Machine-learning estimates for materials that may not exist (not simulated directly):

| Formula | Symmetry | Theory | g(EF) [per eV per atom] |
|---|---|---|---|
| TaFeRh5W | I4/mmm | ML-r²SCAN | 0.512 |
| RuV5 | Cmmm | ML-r²SCAN | 0.89 |
| Sc3Mn5Al27GaTe3 | R-3m | ML-r²SCAN | 0.326 |
| CaIrGa | Pnma | ML-r²SCAN | 0.437 |
| CuNi14Ag7 | P-1 | ML-r²SCAN | 0.82 |
| CaAu2Zn6 | P4/mmm | ML-r²SCAN | 0.287 |
| MgV2Fe2MoPt | R3m | ML-r²SCAN | 0.708 |
| CoPdSe4 | P21/c | ML-r²SCAN | 0.429 |
| Sc2Pt2Sn3 | Cmcm | ML-r²SCAN | 0.454 |
| Mg3Sc8Sn2Rh3 | R-3 | ML-r²SCAN | 0.581 |
| AgCu2AsSe4 | I-42m | ML-r2SCAN+rVV10 | 0.0282 |
| Mg6In4Au5 | P-31m | ML-r²SCAN | 0.316 |
| Hf2Mo4Zn3Si3 | C2/c | ML-r²SCAN | 0.411 |
| SiBi4As3Pt4 | Imm2 | ML-r²SCAN | 0.321 |
| Hf2Ag5Pt3S8 | P1 | ML-r²SCAN | 0.240 |
| Bi2FeVO8 | Cmmm | ML-r2SCAN+U | 0.198 |
| Ag4HfRh5 | P4/mmm | ML-r²SCAN | 0.73 |
| Ba2ScHfS6 | Fm-3m | ML-r2SCAN+rVV10 | 0.413 |
| CoPt6In | P4/mmm | ML-r²SCAN | 0.80 |
| Mg7Sc8Ga2Pd8Au28 | Pm | ML-r²SCAN | 0.377 |
| La2Ga7Si3Sn3Ir10 | P3m1 | ML-r²SCAN | 0.264 |
| Nb2NiGe | P21/m | ML-r²SCAN | 0.75 |
| Zr2Ru5GeB2 | P4/mbm | ML-r²SCAN | 0.437 |
| YTiZr | I4mm | ML-r²SCAN | 1.04 |
| Ca3RhBi3 | C2/m | ML-r²SCAN | 0.503 |
| Sr2RhZn3Ta4 | P-4m2 | ML-r²SCAN | 0.613 |
| Mg4Pd5Sb4 | R3m | ML-r²SCAN | 0.365 |
| SrMnIr2Al | I-4m2 | ML-r²SCAN | 0.410 |
| HfNbCo2BC2N | P21/c | ML-r²SCAN | 0.325 |
| Ti7VZnC7 | Pmmn | ML-r²SCAN | 0.317 |
| Mg2Zn2GeSi | P-6m2 | ML-r²SCAN | 0.160 |
| Ba15Ca8Y3InGa14 | C2/m | ML-r²SCAN | 0.527 |